Compound; Space group; Functional; Remark; Predicted band gap [eV]
ZnMgGe2AsP3; P1, triclinic; ML-DFT-HSE06; -; 1.9
ZrBaF6; Fm-3m, cubic; ML-DFT-HSE06; -; 9.2
francisite-type YCu3O8Se2Cl; -; ML-DFT-HSE06; -; 3.3
Cs2WF8; Imm2; ML-DFT-HSE06; -; 5.3
NdSb3Se6; R3m, rhombohedral; ML-DFT-HSE06; 4f levels left out; 0.8
Ni9Mg2O13; P-1, triclinic; ML-DFT-HSE06; -; 1.3
Ca20Zr7Ge9O43; P1; ML-DFT-HSE06; -; 2.8
Be3CaGe3P9; P-1, triclinic; ML-DD-r2SCANH; -; 1.1